## Sc10FeCo3Pd2 (space group Pmm2, #25)
ML-r2SCAN results
DOS at the Fermi level: 0.697 per eV per atom

## HfFeTeZn (space group F-43m, #216)
ML-r2SCAN results
DOS at the Fermi level: 0.324 per eV per atom

## LaMg2Ge (space group Cmcm, #63)
ML-r2SCAN results
DOS at the Fermi level: 0.343 per eV per atom

## Li4LaIn4Pt2 (space group Pm-3n, #223)
ML-r2SCAN results
DOS at the Fermi level: 0.378 per eV per atom

## Ta6NbIn3 (space group P21/m)
ML-r2SCAN results
DOS at the Fermi level: 0.698 per eV per atom

## La21TiCrSn7N9 (space group I-4m2, #119)
ML-r2SCAN results
DOS at the Fermi level: 0.367 per eV per atom

## SrGa3Bi2 (space group C2/m, #12)
ML-r2SCAN+rVV10 results
DOS at the Fermi level: 0.268 per eV per atom

## MgRhGe (space group P-62m)
ML-r2SCAN results
DOS at the Fermi level: 0.300 per eV per atom

## V2NiSn (space group P4/mmm, #123)
ML-r2SCAN results
DOS at the Fermi level: 0.577 per eV per atom

## Ti4NbV2Ni (space group C2/m, #12)
ML-r2SCAN results
DOS at the Fermi level: 1.00 per eV per atom

## Er4SiO2S (space group P2/m, #10)
ML-r2SCAN+rVV10 results
DOS at the Fermi level: 0.272 per eV per atom

## ZnAuB (space group R3m, #160)
ML-r2SCAN results
DOS at the Fermi level: 0.187 per eV per atom

## Mg3Pt4Sn2 (space group C2/m, #12)
ML-r2SCAN results
DOS at the Fermi level: 0.294 per eV per atom

## Ti4Sc2Al3C3 (space group R-3m, #166)
ML-r2SCAN results
DOS at the Fermi level: 0.364 per eV per atom

## V2Ge2Te12P3Pd3 (space group P1)
ML-r2SCAN+rVV10 results
DOS at the Fermi level: 0.265 per eV per atom

## Sc2V3Ge4 (space group P21/c)
ML-r2SCAN results
DOS at the Fermi level: 0.464 per eV per atom

## NbTiTa (space group Pmma, #51)
ML-r2SCAN results
DOS at the Fermi level: 1.28 per eV per atom

## Zr2CoP (space group P21/m, #11)
ML-r2SCAN results
DOS at the Fermi level: 0.658 per eV per atom

## Pr2ScAgSn4As3Ir6 (space group P-4m2, #115)
ML-r2SCAN results
DOS at the Fermi level: 0.371 per eV per atom

## ScMgVCu (space group F-43m)
ML-r2SCAN results
DOS at the Fermi level: 0.384 per eV per atom

## Sc3NdPO (space group P21/m, #11)
ML-r2SCAN results
DOS at the Fermi level: 0.546 per eV per atom

## Ba2NiB3 (space group P-62m)
ML-r2SCAN results
DOS at the Fermi level: 0.443 per eV per atom

## Hf4Ta12Zn12PdPt3 (space group Pmma, #51)
ML-r2SCAN results
DOS at the Fermi level: 0.544 per eV per atom

## Er2SnIr4Pt5 (space group Cm, #8)
ML-r2SCAN results
DOS at the Fermi level: 0.667 per eV per atom

## GaSnIr2Pt2 (space group P4/mmm, #123)
ML-r2SCAN results
DOS at the Fermi level: 0.481 per eV per atom

## Sc2Si3C (space group Pmm2, #25)
ML-r2SCAN results
DOS at the Fermi level: 0.277 per eV per atom

## YNbInGaGe2 (space group Cmcm)
ML-r2SCAN results
DOS at the Fermi level: 0.381 per eV per atom

## AsNbNi14 (space group P4/mmm, #123)
ML-r2SCAN results
DOS at the Fermi level: 1.04 per eV per atom

## NbRh5Fe4 (space group P4/mmm, #123)
ML-r2SCAN results
DOS at the Fermi level: 0.605 per eV per atom

## RhPt9In2 (space group P4/mmm, #123)
ML-r2SCAN results
DOS at the Fermi level: 0.93 per eV per atom

## Co5GaAl2 (space group I4/mmm)
ML-r2SCAN results
DOS at the Fermi level: 0.321 per eV per atom

## MoMgRu4 (space group F-43m)
ML-r2SCAN results
DOS at the Fermi level: 0.94 per eV per atom